These calculated values have been blurred a little, so none is exact

Calculations on a single Nb atom replacing Zr next to Y on the Zr sublattice in monoclinic ZrO2 (P21/c) with approximate HSE06 yield a (+1/0) level measured from the valence band maximum of 0.44 eV. Calculations on the F_O-F_O complex in theta-Al2O3 (C2/m) with approximate HSE06 yield a ε(-1/-2) − E_V of 6.31 eV. With approximate HSE06, we obtain for a complex of interstitial oxygen and interstitial oxygen in α-quartz SiO2 a transition level above valence band (+1/0) of 0.82 eV. Calculations on Li substituting for Zn paired with the F_O substitutional defect at nearest-neighbour distance in crystalline InGaZnO4, with Ga and Zn ordered in rows with approximate HSE06 yield a transition level above valence band (+1/0) of -0.1 eV. With approximate HSE06, we obtain for one Mg atom in place of a host Ti atom in the first coordination shell of an extra H atom between lattice sites in anatase TiO2 (remark: the host may rearrange around Mg_Ti–H_i(+2); the host may rearrange around Mg_Ti–H_i(+1)) an energy of the +2/+1 transition above the valence band top of 0.58 eV. Calculations on a complex of the N monovacancy and the C_N substitutional defect at nearest-neighbour separation in wurtzite AlN (P63mc) with approximate HSE06 yield an energy of the +3/+2 transition above the valence band top of 0.59 eV. With approximate HSE06, we obtain for the V_Si defect paired with the N vacancy at nearest-neighbour distance in sinoite (Si2N2O) (remark: v_N–v_Si can rearrange into a lower defect) a +1/0 thermodynamic level (from VBM) of 1.12 eV. With approximate HSE06, we obtain for La in place of one Zr atom paired with a W_Hf substitution in HfZrO4 (Pc) (an ordered alloy) (remark: some electrons of La_Zr–W_Hf(-5) may be the host's own; La_Zr–W_Hf(-5) may not be converged; La_Zr–W_Hf(-7) may not be converged; some electrons of La_Zr–W_Hf(-7) may be the host's own; the host may rearrange around La_Zr–W_Hf(-7)) a position of the -5/-7 level above the VBM of 5.01 eV. With approximate HSE06, we obtain for a F_i interstitial in wurtzite GaN (P63mc) (remark: F_i can rearrange into a lower defect) a ε(+1/-1) − E_V of 0.84 eV. With approximate HSE06, we obtain for a complex of O replacing a Se atom and a vacancy on the W site in 2H-WSe2 (P63/mmc) a 0/-1 charge-state transition energy above the VBM of 0.73 eV. With approximate HSE06, we obtain for Mg on Si's site next to interstitial O in 4H-SiC (P63mc) a E(-1/-2) − E_VBM of 2.61 eV. With approximate HSE06, we obtain for C in place of one O atom paired with Fe in place of one Ga atom in β-Ga2O3 a transition level for -1/-2 relative to the VBM of 4.05 eV. Calculations on Mg on Hf's site next to interstitial Cu in monoclinic HfO2 with approximate HSE06 yield a +2/+1 level relative to the VBM of 0.41 eV. With approximate HSE06, we obtain for Li replacing a Zn atom paired with Sn at a Zn site in wurtzite ZnO (remark: at or just beyond a band edge in HSE06) an energy of the +1/0 transition above the valence band top of 3.17 eV. Calculations on F at an interstitial site paired with one F atom in an interstitial position at nearest-neighbour distance in bixbyite In2O3 with approximate HSE06 (remark: F_i–F_i(0) can rearrange into a lower defect; F_i–F_i can rearrange into a lower defect) yield a transition level above valence band (0/-1) of 0.78 eV. Calculations on a Se_Si substitution beside platinum replacing a silicon atom in silicon with approximate HSE06 yield an energy of the +1/0 transition above the valence band top of 0.62 eV.